Surrogate-model predictions (not simulated directly):

- interface of β-Ga2O3 with β-AlIn0.25Ga0.75O3 on β-In0.25Ga1.75O3(001): an ML model of a dielectric-dependent hybrid+SOC (remark: this method failed a lab check) conduction band lineup (second layer measured from the first layer) 0.54 eV